However they are worded, all statements below give machine-learned estimates of the named method's results, not calculations or measurements. Some random noise has been added.

Property: interstitial binding energy (relative to the existing neutral cluster and a distant neutral interstitial, positive if bound); system: interstitial B trapped by a monovacancy with four B substituted in its first shell in Ge; surrogate HSE06 value: 3.8 eV.
In the case of In(101)/MoSi-ended A15-type Mo3Si(001) with H impurities at 3.4e14 cm⁻² between film and substrate (remark: not checked against measurements), the relaxed separation energy per unit area from surrogate r2SCAN is 1.5 J/m2.
The separation energy per unit area (after relaxation, impurity kept on the side that minimizes the energy) that surrogate r2SCAN+rVV10 assigns to a film of Bi(0001) on Ta-ended aluminium diboride-type TaB2(0001) with F at 1.71 monolayer coverage at the interface (remark: this method has passed no lab check, and failed one on pairs that react) is 0.45 J/m2.
If surrogate r2SCAN+rVV10 is used for the Cu(111)/In2O3(01-12) (corundum structure) interface after the addition of B at 7.1 atoms per nm² (remark: this method failed a lab check: a work of adhesion's change between two substrates), the resulting relaxed work of separation (cost per unit area of detaching the film, with the impurity on the more favourable face) is 2.2 J/m².
The surrogate r2SCAN value of the segregation energy (negative when the best interface site is more stable than a site inside the semiconductor) for a single C atom replacing Ge placed at the amorphous Al2Si2O7-on-Ge(001) interface (remark: an idealized interface; a learned potential made the glass) is 0.1 eV.
The surrogate HSE06 number for the binding energy of substitutional Na on the Ge site and Cd at a site normally held by Si side by side in SiGe (remark: all defects neutral) is about 1.78 eV.
For the interface between Sn(100) and CuAl2-type Ni2B(101) containing 6.3 atoms/nm² of O (remark: this method has passed no lab check, and failed one on pairs that react), the film-substrate work of separation (including relaxation, with the impurity remaining on the surface where it is more stable) expected from surrogate r2SCAN+rVV10 is 1.13 J/m².
The dopant segregation energy that surrogate r2SCAN assigns to one Te atom in place of a host Ge atom at the Y (hcp)/Ge(111) interface (remark: an idealized interface) is about -2.85 eV.
In this work, the incremental binding energy (separate cluster and interstitial minus the combined complex, all neutral) for a single Sb2V defect in Ge (Fd-3m) after capturing an extra Mn atom between lattice sites at the surrogate HSE06 level is 3.1 eV.
Density functional theory with surrogate HSE06 puts the neutral-interstitial binding energy for the complex formed when interstitial Cl joins a vacancy decorated with four Te on adjacent substitutional sites in Si (Fd-3m) at about 0.75 eV.
[surrogate HSE06] The complex binding energy (sum of the two neutral formation energies minus that of the neutral pair) for the 1NN complex of the Be_Ge substitutional defect with a single Nb interstitial in quartz-type GeO2 is 7.7 eV.
Within surrogate r2SCAN, the bulk-to-interface transfer energy (dopant energy at the best interface site minus that in the semiconductor) for an extra Zr atom between lattice sites located at the Ge(110)/NbN boundary (remark: an idealized interface) comes to -4.2 eV.
